Estimated by a model fitted to DFT

tetragonal Sn(100) on an orthorhombic Mg2SiO4(100) substrate by ML-predicted r2SCAN+rVV10 (remark: this method failed a lab check: work of separation) → work of separation 0.53 J/m²
cubic HfW2(100) on a rhombohedral SbI3(0001) substrate by ML-predicted r2SCAN+rVV10 (remark: this method failed a lab check: work of separation) → work of separation 1.79 J/m²
tetragonal Ta2Si(101) on a cubic CoAl(100) substrate by ML-predicted r2SCAN+rVV10 → work of separation 5.46 J/m²
Pnma Ni2Ge(001) on Pnma Ca2Ge(001) by ML-predicted r2SCAN+rVV10 (remark: this method failed a lab check: work of separation) → work of separation 2.38 J/m²
cubic NiMnSb(100) on a rhombohedral NaBiO3(0001) substrate by ML-predicted r2SCAN+rVV10 (remark: this method failed a lab check: work of separation) → work of separation 3.59 J/m²
cubic HfO2(111) on an orthorhombic BaCO3(001) substrate by ML-predicted r2SCAN+rVV10 → work of separation 0.39 J/m²
P4/mbm Mo3B2(201) on Fm-3m Co2MnSn(110) by ML-predicted r2SCAN+rVV10 → work of separation 4.37 J/m²
cubic YH2(111) on a rhombohedral PdCoO2(01-12) substrate by ML-predicted r2SCAN+rVV10 → work of separation 2.65 J/m²
Pnma PdSi(101) on P42/mnm MoO2(100) by ML-predicted r2SCAN+rVV10 → work of separation 1.13 J/m²
F-43m CdTe(110) on P-6m2 GaSe(0001) by ML-predicted r2SCAN+rVV10 → work of separation 0.18 J/m²
Imma BaAg2(121) on P63/mmc Ti3SiC2(0001) by ML-predicted r2SCAN+rVV10 → work of separation 2.2 J/m²
I4/mmm Gd2BiO2(001) on I4/mcm Ni2B(101) by ML-predicted r2SCAN+rVV10 → work of separation 2.83 J/m²
Pnma Pt2Ge3(100) on P3121 IrGe4(0001) by ML-predicted r2SCAN+rVV10 → work of separation 2.52 J/m²
monoclinic Cu2SiSe3(010) on an orthorhombic Gd3NbO7(100) substrate by ML-predicted r2SCAN+rVV10 → work of separation 1.3 J/m²
fcc Ni(110) on a cubic PtAl(100) substrate by ML-predicted r2SCAN+rVV10 → work of separation 3.56 J/m²
hexagonal Hf5Ge3(0001) on a cubic AlP(111)A substrate by ML-predicted r2SCAN+rVV10 (remark: this method failed a lab check: work of separation) → work of separation 2.67 J/m²
orthorhombic Zr3AlN(001) on a cubic ScPd3(111) substrate by ML-predicted r2SCAN+rVV10 → work of separation 3.36 J/m²
rhombohedral NiS(10-11) on a cubic NaBr(100) substrate by ML-predicted r2SCAN+rVV10 (remark: this method failed a lab check: work of separation) → work of separation 0.25 J/m²
orthorhombic Sr2SnS4(100) on a cubic Bi2Sn2O7(110) substrate by ML-predicted r2SCAN+rVV10 → work of separation 0.67 J/m²
hexagonal Cr2AlC(0001) on an orthorhombic YSi(001) substrate by ML-predicted r2SCAN+rVV10 → work of separation 3.16 J/m²
hexagonal SrAg5(0001) on an orthorhombic Sr2Nb2O7(010) substrate by ML-predicted r2SCAN+rVV10 (remark: this method failed a lab check: work of separation) → work of separation 0.83 J/m²
cubic SrSe(100) on a monoclinic InTaO4(010) substrate by ML-predicted r2SCAN+rVV10 → work of separation 0.73 J/m²
Im-3m V(100) on Immm V3B4(001) by ML-predicted r2SCAN+rVV10 → work of separation 7.01 J/m²
hexagonal Ta2AlC(0001) on a cubic KCl(100) substrate by ML-predicted r2SCAN+rVV10 (remark: this method failed a lab check: work of separation) → work of separation 0.39 J/m²
orthorhombic Cu2SnTe3(121) on a tetragonal TiSb2(112) substrate by ML-predicted r2SCAN+rVV10 → work of separation 1.16 J/m²
hexagonal TaB2(0001) on a rhombohedral Sb2TeSe2(0001) substrate by ML-predicted r2SCAN+rVV10 (remark: this method failed a lab check: work of separation) → work of separation 2.52 J/m²
cubic LaS(100) on an orthorhombic PbO(100) substrate by ML-predicted r2SCAN+rVV10 (remark: this method failed a lab check: work of separation) → work of separation 0.52 J/m²
Bi(0001)/WSi2(110) (molybdenum disilicide type) interface by ML-predicted r2SCAN+rVV10 (remark: this method has passed no lab check, and failed one on pairs that react) → work of separation 1.2 J/m²
rhombohedral Ba2BiSbO6(11-20) on a hexagonal SrAs(10-10) substrate by ML-predicted r2SCAN+rVV10 → work of separation 1.38 J/m²
cubic MgAg(100) on a hexagonal NbSe2(0001) substrate by ML-predicted r2SCAN+rVV10 → work of separation 1.67 J/m²
hexagonal V2AlC(10-10) on a tetragonal CdGeAs2(110) substrate by ML-predicted r2SCAN+rVV10 (remark: this method failed a lab check: work of separation) → work of separation 1.3 J/m²
tetragonal GeO2(101) on a cubic C(111) substrate by ML-predicted r2SCAN+rVV10 → work of separation 4.94 J/m²